{"formula": "Ga9Cr2Sb7TeSe13", "sg": "I4/m, No. 87", "case": "V(Te)^{×}, tellurium chemical potential at its upper limit", "xc": "ML-r²SCAN+rVV10", "E_form [eV]": 2.21}
{"formula": "amorphous SiO2/HfO2 with an oxide layer of 75% Mo and 25% Sc", "xc": "ML-r2SCAN meta-GGA", "remark": "a learned potential made the glass; this method failed a lab check; the HfO2 is largely crystalline", "change in threshold voltage [V]": -0.197}
{"formula": "SnIn21TlO14F38", "sg": "I4/mmm, No. 139", "xc": "ML-r²SCAN and HSE06", "ε_s": 12.4}
{"formula": "AgTi2ZrC", "sg": "P4/mmm, No. 123", "case": "(210) facet", "xc": "ML-r2SCAN meta-GGA", "E_vac − E_F [eV]": 3.56}
{"formula": "melt-quenched amorphous Sn23Ge40Se37", "xc": "ML-r²SCAN+rVV10", "remark": "a learned potential made the glass", "Young's modulus [GPa]": 38.3}
{"formula": "ScCo on β-Ga2O3(001)", "xc": "ML-r²SCAN with HSE06 band edges", "remark": "this method failed a lab check", "n-type SBH [eV]": -0.15}
{"formula": "V3Pd gate electrode on a-ZrO2, with 4.5 interfacial O atoms per nm²", "xc": "ML-r2SCAN meta-GGA", "remark": "a learned potential made the glass; this method failed a lab check", "Φ_m,eff [eV]": 4.08}
{"formula": "TaO(PO4)", "sg": "P4/n", "xc": "ML-r2SCAN meta-GGA", "ε_s": 11.8}
{"formula": "monoclinic strontium metaniobate (010) on a tetragonal zinc tin arsenide (101) substrate, lattice match 3", "xc": "ML-r²SCAN+rVV10 with HSE06 band edges", "VBO (SrNb2O6 relative to ZnSnAs2) [eV]": -3.43}
{"formula": "melt-quenched amorphous As24Sb76", "xc": "ML-r2SCAN meta-GGA", "remark": "a learned potential made the glass", "static relative permittivity": 35.1}
{"formula": "GeSbO", "sg": "P2_1/m, No. 11", "case": "(10-1) facet", "xc": "ML-r2SCAN meta-GGA", "E_vac − E_F [eV]": 4.49}
{"formula": "scandium orthoniobate", "sg": "P2/c, No. 13", "case": "Sc diffusion via vacancies, ion charge: 3, path: the easiest", "xc": "ML-r²SCAN on a learned potential's paths", "E_mig [eV]": 2.34}
{"formula": "D03 triiron aluminide (100)/cubic gallium antimonide (100) interface", "xc": "ML-r²SCAN+rVV10 with HSE06 band edges", "remark": "this method failed a lab check", "n-type SBH [eV]": 0.58}
{"formula": "PbLuO2F", "sg": "P3m1", "xc": "ML-r²SCAN+rVV10", "hole mass [m_e]": 1.87}
{"formula": "monolayer MoSi2N4 on NbSe2", "xc": "ML-r²SCAN+rVV10", "unrelaxed interfacial cleavage energy [J/m^2]": 0.30}
{"formula": "Ra2PbThO6", "sg": "R-3", "xc": "ML-r2SCAN meta-GGA", "formation energy [eV atom⁻¹]": -2.77}